Au8GaAl2 (space group Immm) / ML-r²SCAN / cohesive energy 3.58 eV per atom